- technetium in tantalum at 700 K: ML-DFT (r2SCAN) free energy of segregation to grain boundaries -0.18 eV
- Ga(010) in contact with berlinite-structured GaPO$_{4}$(01−12): ML-r2SCAN+rVV10 with HSE06 band edges electron barrier 2.38 eV
- BaZn(CO$_{3}$)$_{2}$ (#146), vacancy on the Zn sublattice, growth conditions most conducive to defect formation: ML-r2SCAN with HSE06 band edges (remark: further charges may be stable) formation energy with Fermi level in mid gap 0.02 eV
- hexagonal Si$_{3}$N$_{4}$(11-20) on top of hexagonal AgCoO$_{2}$(0001), lattice match 2: ML-r2SCAN+rVV10 with HSE06 band edges valence offset (film less substrate) -1.27 eV
- Sn(100) in contact with β-NaFeO2-structured MgSiN$_{2}$(010): ML-r2SCAN+rVV10 (remark: this method failed a lab check) work of separation 0.94 J/m²
- Sr2Ca5Ag2 (Cmce): ML-DFT (r2SCAN) estimated band gap 0.00 eV
- PbSr$_{3}$CdZn$_{4}$Sn$_{3}$O$_{16}$ (#1), (1-10)-oriented surface: ML-DFT (r2SCAN) surface energy 1.13 J/m²
- melt-quenched amorphous La-Ti-Ge-O (cation ratio La:Ti:Ge = 48:34:18): ML-DFT (r2SCAN) (remark: a learned potential made the glass) formation energy -3.19 eV/atom
- amorphous Hf69Al31 oxynitride with 50% N: ML-r2SCAN+rVV10 (remark: a learned potential made the glass) formation energy -2.55 eV/atom
- melt-quenched amorphous In-Hf-Sn-O (cation ratio In:Hf:Sn = 51:34:15): ML-r2SCAN+rVV10 (remark: a learned potential made the glass) Young's modulus 122 GPa
- melt-quenched amorphous Si$_{28.8}$Al$_{6.3}$O$_{60.3}$N$_{4.5}$: ML-DFT (r2SCAN) (remark: a learned potential made the glass) static dielectric constant 4.53
- Hf5ZrSb3 (C2/m), (001) surface: ML-DFT (r2SCAN) work function 3.59 eV
- amorphous Bi45Al34Ga15La6 oxide: ML-r2SCAN with HSE06's shift (remark: a learned potential made the glass; this method failed a lab check) estimated Tauc gap 3.55 eV
- MgMn$_{6}$FeO$_{11}$ (#2): ML-r2SCAN+U+rVV10 (remark: without LO-TO splitting) top optical phonon 634 cm⁻¹
- RuAl(110) in contact with scheelite-structured PbWO$_{4}$(101): ML-r2SCAN+rVV10 (remark: this method failed a lab check) work of separation 0.78 J/m²
- La2Mn3In12Ga (I4/mmm): ML-DFT (r2SCAN) bulk modulus 55 GPa